At the ML-r2SCAN meta-GGA level, K₈Tl₃Zn₂F₁₅ (#107) shows a hole mass parallel to the c-axis of 8 m₀.
According to ML-r²SCAN+rVV10, Cd₂AuInTe₄ (#31) has a hole mass parallel to the c-axis of 1.2 m₀.
According to ML-r²SCAN+U, Sc₉W₄O₂₆ (#12) has a hole mass parallel to the c-axis of 5 m₀.
According to ML-r2SCAN meta-GGA, AsRuPbClO₅ (#36) has a hole mass parallel to the c-axis of 4 m₀.
At the ML-r²SCAN+rVV10 level, C₆Rb₈Br₂F₃N₃ (#63) shows a hole mass parallel to the c-axis of 12 m₀.
At the ML-r²SCAN+rVV10 level, Tl2In4AuI5Br4 (P1) shows a hole mass parallel to the c-axis of 1.0 m₀.
At the ML-r²SCAN+rVV10 level, RbAg2AcBr6 (R3) shows a hole mass parallel to the c-axis of 2.0 m₀.
According to ML-r2SCAN meta-GGA, Mg₂YSbO₆ (#4) has a hole mass parallel to the c-axis of 7 m₀.
According to ML-r2SCAN meta-GGA, Ag₃In(PO₄)₂ (#164) has a hole mass parallel to the c-axis of 6 m₀.
At the ML-r²SCAN+rVV10 level, Lu2HfSnS6 (C2/m) shows a hole mass parallel to the c-axis of 0.5 m₀.
According to ML-r2SCAN meta-GGA, TiGeTe₄ (#36) has a hole mass parallel to the c-axis of 0.5 m₀.
At the ML-r²SCAN+rVV10 level, K4FCl3 (P-1) shows a hole mass parallel to the c-axis of 8 m₀.
At the ML-r²SCAN+rVV10 level, K₂TlIrCl₆ (#87) shows a hole mass parallel to the c-axis of 2.9 m₀.
At the ML-r²SCAN+U+rVV10 level, ordered Rb₀.₅K₀.₅FeI₄ (#147) shows a hole mass parallel to the c-axis of 4 m₀.
According to ML-r²SCAN+rVV10, MgHg4S5 (I-4m2) has a hole mass parallel to the c-axis of 1.4 m₀.
At the ML-r²SCAN+rVV10 level, Rb₂NaIrBr₆ (#164) shows a hole mass parallel to the c-axis of 4 m₀.